Rough figures, taken from calculations and perturbed at random.

The approximate r2SCAN (VASP, on a learned potential's structure, mesh ang: 32) result for the segregation energy per defect of a Σ9(221) grain boundary in Ir with substitutional Cl at both the loose and tight sites is -3.3 eV.
We consider the Ru(10-12) GB with O_i at site 1, for which the approximate r2SCAN (Ansatz, on a learned potential's structure, coarse mesh) segregation energy per defect is -1.92 eV.
Q: What is the approximate r2SCAN (Ansatz, on a learned potential's structure, mesh ang: 32) segregation energy per defect for the Ru (20-21) GB with S_i (site 1) + N_Ru (loose site)? A: -0.9 eV.
The table lists the approximate r2SCAN (Ansatz, on a learned potential's structure, mesh ang: 32, spin orbit: True) segregation energy per defect for W Σ9(114) GB (form II) + Cl_W (loose site) as -2.70 eV.
For a Σ = 11 (113) boundary in copper containing one B interstitial at position 1 and one H interstitial at position 2, the approximate DFT (r2SCAN) segregation energy per defect is about -0.13 eV.
For reference, the approximate r2SCAN (VASP, on a learned potential's structure, coarse mesh) segregation energy per defect for the Rh Σ19(331) GB with interstitial O at site 1 is -1.26 eV.
Going by approximate r2SCAN (Ansatz, on a learned potential's structure, mesh ang: 32), the segregation energy per defect for the Rh Σ11(113) grain boundary with B substituted at the tight site should be about -0.68 eV.
Next is the Rh Σ13(320) GB with substitutional N at the small-volume site, where approximate LDA (VASP, on a learned potential's structure) puts the segregation energy per defect at about 0.36 eV.
The approximate r2SCAN (Ansatz, relaxing) value of the segregation energy per defect for the Si-decorated Σ9(221) GB of Ir (interstitial position 1) is about -0.98 eV.
Note on the (31-40) grain boundary of Ru interstitially co-doped with S at site 1 and O at site 3: segregation energy per defect with approximate DFT (r2SCAN) is -2.64 eV.
Within approximate r2SCAN (Ansatz, on a learned potential's structure, mesh ang: 32), the segregation energy per defect for the carbon-substituted Σ17(410) boundary in copper (second structure, solute on the tightly packed site) comes to -0.95 eV.
Approximate r2SCAN (Ansatz, on a learned potential's structure, mesh ang: 32) predicts the segregation energy per defect for the Mo Σ13(320) GB (structure 2) with one C interstitial at site 1 to be about -2.12 eV.
Approximate DFT (r2SCAN) puts the segregation energy per defect for the Σ11(113) Cu GB in a 4-fold simulation cell with solute O inserted into interstitial void 1 at about -0.87 eV.
For a Σ5 twist (100) grain boundary in Cu with its roomy atom taken out, we find the approximate r2SCAN (Ansatz, on a learned potential's structure, mesh ang: 32) segregation energy per defect to be -1.0 eV.
Using approximate HSE06 (VASP, on a learned potential's structure, coarse mesh), we find that the segregation energy per defect for the Ru(10-13) GB with C_Ru at the expanded site is about 1.21 eV.
Going by approximate r2SCAN (Ansatz, on a learned potential's structure, mesh ang: 32), the segregation energy per defect for a Σ11(113) grain boundary in Cu with S for its tight atom should be about -0.3 eV.
